Estimated by a model fitted to DFT

[ML-r2SCAN] HfO2, Se_O + V_O complex with charge +2, polar orthorhombic: energy barrier for diffusion (excluding formation) = 1.93 eV
[ML-HSE06] alpha-Al2O3 (R-3c), Be on Al's site next to Be on Al's site (remark: shallow levels aren't counted): location of ε(-1/-2) above the valence band edge = 2.05 eV
[surrogate HSE06] wurtzite AlN, nearest-neighbor pair of Fe substituting for Al and Ag substituting for Al: energy lowering upon pairing, Ag_Al(0) + Fe_Al(0) → Ag_Al–Fe_Al(0) = 0.37 eV
[ML-estimated HSE06] tetragonal SrTiO3 (I4/mcm), Co at an interstitial site immediately neighbouring a single In atom replacing Ti: complex binding energy, In_Ti(-1) + Co_i(+1) → In_Ti–Co_i(0) = 0.04 eV
[ML-estimated HSE06] rutile GeO2 (P42/mnm), Al in place of one Ge atom next to Mg replacing a Ge atom: pair binding energy at total charge +1 = 0.8 eV
[ML-HSE06] A-type La2O3, nearest-neighbor pair of manganese in place of one lanthanum atom and a fluorine atom occupying an oxygen site: binding energy associated with F_O(+1) + Mn_La(-3) → F_O–Mn_La(-2) = 0.73 eV
[ML-predicted HSE06] Si-I, Be at a Si site paired with Se on the Si site: stabilization energy of the pair in Be_Si(-2) + Se_Si(+2) → Be_Si–Se_Si(0) = 2.11 eV
[ML-predicted HSE06] monoclinic ZrO2 (P21/c), one Ba atom in place of a host Zr atom next to a single Ca atom replacing Zr: neutral complex dissociation energy = 1.46 eV
[ML-estimated HSE06] zinc-blende GaAs, Ni interstitial and interstitial Be side by side: equilibrium binding energy at mid-gap = 0.23 eV
[ML-estimated HSE06] SiGe, ordered as zinc blende (the real alloy is random), C on Si's site next to O on Ge's site (remark: shallow levels aren't counted): E_C − ε(+2/+1) = 1.03 eV
[ML-HSE06] rutile (TiO2), Mg substituting for Ti and In substituting for Ti side by side (remark: shallow levels aren't counted): ε(0/-1) measured down from the conduction band edge = 2.95 eV
[ML-predicted HSE06] zinc-blende ZnTe, Al occupying one Zn site immediately neighbouring a single Cu atom replacing Zn: neutral complex dissociation energy = 2.32 eV
[estimated HSE06] wurtzite GaN, In on Ga's site next to Si on N's site (remark: shallow levels aren't counted): thermodynamic +3/+1 level above the valence band = 0.58 eV
[ML-predicted HSE06] 4H-SiC (P63mc), In-on-Si substitution and the C interstitial on neighbouring sites: binding energy (positive if they attract) (between neutral defects) = 2.03 eV
[surrogate r2SCAN] Y2O3, diffusing N interstitials [-1], bixbyite: migration barrier = 1.55 eV
[estimated HSE06] zircon, ZrSiO4, complex of a magnesium atom occupying a zirconium site and titanium replacing a silicon atom: Fermi-level-dependent binding energy at mid-gap = 0.27 eV
[surrogate HSE06] α-quartz SiO2 (P3221), nearest-neighbor pair of interstitial O and Fe on the Si site: defect-pair binding energy for Fe_Si(0) + O_i(0) → Fe_Si–O_i(0) = 1.6 eV
[ML-estimated HSE06] zinc-blende CdTe, one Li atom in an interstitial position as a nearest neighbour of Na occupying one Cd site: complex binding energy, Na_Cd(-1) + Li_i(+1) → Na_Cd–Li_i(0) = 0.46 eV
[surrogate HSE06] hafnon, HfSiO4, 1NN complex of the P-on-Si substitution with substitutional C on the Si site (remark: shallow levels aren't counted): -1/-3 thermodynamic level (from VBM) = 6.13 eV
[ML-predicted r2SCAN] SnO (P4/nmm), W migration by the interstitial mechanism, tetragonal, charge +3: long-range migration barrier = 1.44 eV
[ML-r2SCAN] bixbyite Sc2O3, interstitial Mo, q = +3: migration barrier = 2.28 eV
[surrogate HSE06] GaP (F-43m), F on P moving with a neighbouring V_P [-1], zinc-blende: migration barrier = 2.72 eV
[ML-estimated HSE06] 2H-WS2 (P63/mmc), H_i interstitial beside interstitial Cu: binding energy with the Fermi level at mid-gap = 0.72 eV
[estimated HSE06] zinc-blende GaSb, nearest-neighbour configuration of one Ag atom in place of a host Ga atom and Al substituting for Ga (remark: shallow levels aren't counted): (-1/-2) level measured from the valence band maximum = 0.31 eV